These calculated values have been blurred a little, so none is exact.

Going by approximate r²SCAN, the partitioning energy (bulk In0.5Ga0.5P minus bulk GaAs) for a substitutional Cd impurity (Ga or In site) at the In0.5Ga0.5P/GaAs(001) interface (2D concentration of 1.56×10¹⁴ atoms per cm²) should be about 0.0 eV.
In the case of N migration by the vacancy mechanism in TiO2 (P42/mnm, rutile, on O's site, paired with a vacancy of O, charge +1) (remark: The test that the top is a first-order saddle didn't settle), the max. E_TS over solute jumps from approximate HSE06 is about 1.65 eV.
Here the metastable transition level (+4/+3) below E_c for a complex of a N substitutional on O and an O-site vacancy in zircon-type HfSiO4 is given by approximate HSE06 as about 7.13 eV.
The donor level (+1/0) above E_v obtained with approximate HSE06 for a Sr substitutional on Hf in baddeleyite-type HfO2 (remark: the host may rearrange around Sr_Hf(+1); the host may rearrange around Sr_Hf(0)) is 0.78 eV.
Property: electron barrier from the bottom layer into the top layer; system: GeS/MgPSe3 bilayer; approximate r²SCAN+rVV10 with HSE06 band edges value: 0.7 eV.
Note that the approximate r²SCAN energy of the substitutional solute deep inside the Si region, relative to the primary interface site for zinc substituted for germanium or silicon at the interface of Si0.5Ge0.5 grown on Si(001) (2D concentration of 1.69×10¹⁴ atoms per cm²) (remark: the alloy is an ordered stand-in) is about 0.35 eV.
We consider a complex of a La substitutional on Hf and a La substitutional on Hf in HfZrO4 (Pc, #7, long-range-ordered alloy) (remark: La_Hf–La_Hf(-2) can rearrange into a lower defect; La_Hf–La_Hf can rearrange into a lower defect), for which the approximate HSE06 binding energy E_b (isolated defects minus complex) for n-type limit, E_F = E_c is about -0.11 eV.
Approximate HSE06 donor level (+1/0) above E_v for a complex of an Al-site vacancy and H at an interstitial site in sapphire (Al2O3) (remark: the host may rearrange around v_Al–H_i(+1)): 0.41 eV.
For the Pd3Ti/a-ZrO2 interface (remark: a learned potential made the glass), the approximate r²SCAN unrelaxed W_sep is about 2.5 J m⁻².
